Surrogate-model predictions

We ran ML-predicted DFT-HSE06 on P on O's site next to interstitial Li in monoclinic HfO2 (P21/c) (remark: shallow levels aren't counted) and found that its transition level above valence band (+2/0) is 2.26 eV. We ran ML-estimated DFT-HSE06 on a substitutional Li impurity at the Al site paired with a substitutional I impurity at the O site (LiAl–IO) in alpha-Al2O3 (remark: shallow levels aren't counted) and found that its transition level above valence band (+1/-1) is 2.08 eV. We ran ML-estimated DFT-HSE06 on a substitutional Cd impurity at the Si site paired with a substitutional C impurity at the Si site (CdSi–CSi) in low quartz (SiO2) (remark: shallow levels aren't counted) and found that its transition level above valence band (+1/0) is 0.84 eV. We ran ML-estimated DFT-HSE06 on a substitutional Be impurity at the Al site paired with a substitutional Ba impurity at the Al site (BeAl–BaAl) in 2H-AlN (remark: shallow levels aren't counted) and found that its transition level above valence band (+2/+1) is 0.1 eV. We ran estimated DFT-HSE06 on Ag on Si's site next to Ge on Si's site in 4H-SiC (P63mc) (remark: shallow levels aren't counted) and found that its transition level above valence band (-1/-2) is 1.68 eV. When a substitutional Si impurity at the O site paired with a substitutional Na impurity at the Zr site (SiO–NaZr) in monoclinic ZrO2 (P2_1/c, no. 14) is calculated with ML-DFT-HSE06 (remark: shallow levels aren't counted), the transition level above valence band (+5/+3) is 1.38 eV.